Estimates, from a fitted model

Each compound, then its ML-estimated compression modulus [GPa]
GeH₁₇N₅O₃ (No. 2) = 17.8
Ni0.6Mn0.4 (Fm-3m) = 132
YPrO₃ = 149
ZnBr₂O₆ = 20.8
ZrH₄ = 84
TiIO = 34.8
Mn5O4 = 122
Si₀.₇₂Ge₀.₂₈ (No. 227) = 90
Mo₃Cu₁.₉₂Au₀.₀₈N = 265
Sn₄La₂P₁₃ = 52
Sr₂BaH₆ = 35.4
B₃Sn = 129
HfSb₄ = 61
NaAl₀.₅₉Fe₀.₄₁Si₂O₆ = 100
Mg₂SrNaF₇ = 71
CuLu = 84
LaGa2FeNi = 90
K2S1.8Mo0.2O7 = 21.4
CaBiO2I = 41.2
Bi₃Pb₂K₅O₉ = 29.5
IrCuAs (No. 189) = 170
BiRbGe₂O₆ = 51
Ba₃RhC₃As₀.₀₉N₂.₉₁ (No. 176) = 46.4
Na₅FeS₄ = 31.9